This document contains no calculations or measurements, only machine-learned estimates of what each named method would give. Some random noise has been added.

The value we adopt for the surrogate r2SCAN energy of segregation (dopant at the optimal interface site minus dopant in the semiconductor) of an interstitial F atom at the interface of C49-TiSi2 on Ge(110) (remark: an idealized interface) is about -2.08 eV.
At the surrogate HSE06 level, the defect-pair binding energy (all species neutral, positive for attraction) for an extra Zn atom between lattice sites with interstitial Cu as its nearest neighbour in germanium is 0.6 eV.
Q: What is the surrogate r2SCAN+rVV10 work of separation (relaxed separated slabs minus the joined interface, per unit area, with the impurity on its preferred side) for the Zn(0001)/rutile-type SiO2(100) interface after the addition of F at 0.40 monolayer coverage (remark: this method failed a lab check: a work of adhesion's change between two substrates)? A: 0.8 J/m².
The surrogate r2SCAN data give the segregation energy (negative when the best interface site is more stable than a site inside the semiconductor) for the V3Ge (relaxed from COD 1538974)/Si(110) interface with a substitutional Al atom (remark: an idealized interface) as -1.34 eV.
The relaxed film-substrate work of separation for the Ni(001)/CaF2(111) (fluorite structure) stack with 3.4 atoms of H per square nanometre between the layers (remark: this method failed a lab check: a work of adhesion's change between two substrates), according to surrogate r2SCAN+rVV10, is 0.44 J/m².
According to surrogate HSE06, the defect-pair binding energy (all species neutral, positive for attraction) for Ti at an interstitial site directly beside a single Cu atom replacing Si in silicon equals 2.0 eV.
The binding energy (separated minus paired, all defects neutral) for a defect pair in Ge with the Ca-on-Ge substitution next to Cl at an interstitial site, according to surrogate HSE06, is 1.9 eV.
The surrogate r2SCAN+rVV10 result for the film-substrate work of separation (including relaxation, with the impurity remaining on the surface where it is more stable) of Ag(111) bonded to VN(001) (rock salt structure) with S impurities at 6.0e14 cm⁻² in between (remark: this method has passed no lab check, and failed one on pairs that react) is 1.35 J/m².
In this work, the interstitial trapping energy for a vacancy with three Te on neighbouring lattice sites in Si after capturing an interstitial Cr atom (remark: all defects neutral) at the surrogate HSE06 level is 1.5 eV.
For ZrO2 containing Si on the O sublattice and the S_O substitutional defect as nearest neighbours, the neutral-state binding energy at the surrogate HSE06 level of theory is about 0.0 eV.
For the pair binding energy (energy of the isolated neutral defects minus that of the neutral pair) of Te on the O sublattice and F occupying one O site side by side in Al2O3 (C2/m), surrogate HSE06 yields -0.3 eV.
Result for the Ge_Si substitutional defect at the Cu3Se2/Si(110) interface (remark: an idealized interface), surrogate r2SCAN level, interface segregation energy (referenced to the dopant inside the semiconductor, negative if the best interface site attracts it): -0.1 eV.
Surrogate HSE06 neutral-state binding energy for substitutional H on the Si site and Au occupying one Si site side by side in SiGe, ordered as zinc blende (the real alloy is random): 0.93 eV.
This section concerns the Ni(001)/YF3(111) (β-YF3 structure) interface with Cr at 5.0 atoms per nm² (remark: this method failed a lab check: a work of adhesion's change between two substrates), whose relaxed work of separation (cost per unit area of detaching the film, with the impurity on the more favourable face) in surrogate r2SCAN+rVV10 is about 1.1 J/m2.
With exchange and correlation described by surrogate r2SCAN, the segregation energy (best interface site versus semiconductor bulk, negative values favour pile-up) for the TaGe2 (CrSi2 type)/Si(001) heterointerface hosting Sb on the Si sublattice (remark: an idealized interface) is -0.7 eV.
The surrogate r2SCAN number for the energy of segregation (dopant at the optimal interface site minus dopant in the semiconductor) of the F interstitial at the plane of contact between Ti2AlC (MAX phase) and SiGe(001) (remark: an idealized interface) is about -1.38 eV.
Surrogate HSE06 predicts the pair binding energy (energy of the isolated neutral defects minus that of the neutral pair) for the Sr_Ga substitutional defect and substitutional Pt on the Ga site side by side in GaAs (F-43m) to be 0.4 eV.
Within surrogate r2SCAN, the bulk-to-interface segregation energy for CoSi2 on Ge(111) with interstitial Cr at the interface (remark: an idealized interface) comes to -3.36 eV.
